Machine-learning estimates, not calculations

Compound & Method & Remark & Interfacial work of separation [J/m^2] \\
\hline
rhombohedral Al$_2$O$_3$(01$\bar{1}$2)/LiZnN(110) stack & ML-predicted r2SCAN+rVV10 & - & 1.9 \\
MgAu(100)/Bi(01$\bar{1}$2) stack & ML-predicted r2SCAN+rVV10 & - & 1.4 \\
Cmce LaOS(110) on P63/mmc MoTe2(0001) & ML-predicted r2SCAN+rVV10 & - & 0.4 \\
Pnma ZrGe(010) on P6/mmm SrPd5(10-10) & ML-predicted r2SCAN+rVV10 & - & 3.8 \\
TiSi$_2$(001) [Cmcm]/SrCN$_2$(11$\bar{2}$0) stack & ML-predicted r2SCAN+rVV10 & this method failed a lab check: work of separation & 0.9 \\
CaO(100)/LaP(100) stack & ML-predicted r2SCAN+rVV10 & - & 0.6 \\
Rh(001) on top of SrVO$_3$(110) (cubic perovskite structure) & ML-predicted r2SCAN+rVV10 & this method has passed no lab check, and failed one on pairs that react & 1.8 \\
I4/mcm W5Si3(100) on Pnnm Pd2B(010) & ML-predicted r2SCAN+rVV10 & - & 3.5 \\
V$_8$N(100)/NiB(010) stack & ML-predicted r2SCAN+rVV10 & - & 5.2 \\
RbNdS$_2$(10$\bar{1}$4)/AgAlTe$_2$(110) stack & ML-predicted r2SCAN+rVV10 & - & 0.5 \\
Ru(0001)/CuAl(10$\bar{1}$) stack & ML-predicted r2SCAN+rVV10 & - & 4.1 \\
Ce(111) on top of Zr-terminated Zr$_2$SnC(0001) (211 MAX structure) & ML-predicted r2SCAN+rVV10 & this method has passed no lab check, and failed one on pairs that react & 2.7 \\
InSb(110)/RbO(013) stack & ML-predicted r2SCAN+rVV10 & - & 0.2 \\
SrSn(010)/Ga(100) stack & ML-predicted r2SCAN+rVV10 & - & 1.1 \\
C2/m Hf2Te(001) on P63/mcm Ti5Si3(10-10) & ML-predicted r2SCAN+rVV10 & - & 2.6 \\
Zr$_2$Ni(101)/LaAsTe(101) stack & ML-predicted r2SCAN+rVV10 & this method failed a lab check: work of separation & 1.9 \\
YH$_2$(110)/CdP$_2$(100) stack & ML-predicted r2SCAN+rVV10 & this method failed a lab check: work of separation & 1.4 \\
NbGa$_3$(001)/CoB(110) stack & ML-predicted r2SCAN+rVV10 & - & 3.7 \\
I-4 Cu2ZnSnS4(001) on Pnma CaTiO3(010) & ML-predicted r2SCAN+rVV10 & - & 1.2 \\
Mo$_3$Ga(100)/BaNbO$_3$(111) stack & ML-predicted r2SCAN+rVV10 & - & 3.3 \\
hexagonal La(0001)/Ni$_3$Sn$_4$(001) stack & ML-predicted r2SCAN+rVV10 & - & 2.5 \\
La(001) on top of Ti-terminated Ti$_2$AlN(0001) (211 MAX structure) & ML-predicted r2SCAN+rVV10 & this method has passed no lab check, and failed one on pairs that react & 2.7 \\
Rh(001) on Ti-ended Ti2AlC(0001) (211 MAX structure) & ML-predicted r2SCAN+rVV10 & this method has passed no lab check, and failed one on pairs that react & 6.5 \\
C2/c LuNbO4(22-1) on Fm-3m HfO2(111) & ML-predicted r2SCAN+rVV10 & - & 2.6 \\